Estimates, from a fitted model

For each compound: ML-estimated phonon thermal conductivity [W m⁻¹ K⁻¹]; ML-estimated coefficient of linear thermal expansion [10⁻⁶/K]; ML-estimated bulk modulus B [GPa]
Li5GeAs3 (No. 14), 2.3 19.5 37
SrEr2Sn4, 1.6 15.4 55
Ba2Zn4Sn2Se9S, 0.9 11.5 36
SmCuGe0.4Sn0.6, 4.4 13.7 79
Ca0.98Fe1.2Sb12.08Ru2.8, 1.6 12.0 100
Ta0.81Co0.25Pd0.75Sb, 2.1 9.7 140
RbPd2Te3, 1.2 24.7 26
CaCu2P2, 3.1 15.7 90
CrPt2AgP4O16, 5.1 7.2 90
Sr0.94Fe3.9Os0.1Sb12.08, 1.7 13.7 90
LuCoP, 7.1 10.6 140
SnAsTe3, 0.59 16.4 35
As0.2Sb1.8Te3, 0.8 17.5 36
CeVP3, 5.8 11.8 110
SrPrFe4O14, 2.6 10.5 76
CsPZnS4 (No. 62), 1.1 22.6 18
SnMnSe, 1.8 17.3 48
TmGeTe3, 1.4 12.7 31
TiSn3, 2.4 15.7 80
Er0.6Nd0.4Co1.71As2, 4.1 14.0 90
La0.1316Eu0.0084Co4Sb11.68, 6.2 10.2 100
Cu0.96Ag0.04InTe2, 3.6 8.9 42
Fe1.89Ni0.765Cu0.135Pd0.21P, 3.5 12.0 170
In0.1Ga0.9Sb, 10 6.6 55
HfCoBi, 9 8.8 130
Ta0.8019Nb0.0081CoSb, 3.0 8.7 150
K3Ti3Te11, 1.0 26.0 24
ZrCo0.78Ir0.22Sb (No. 216), 10 8.1 140
RbPrTeS, 1.8 16.8 35
Ca0.98Fe4Sb12.05O0.03, 1.6 13.9 90
RbMg2Ge2, 2.7 24.1 32
Mo0.22Ta0.78Se2, 4.7 10.9 50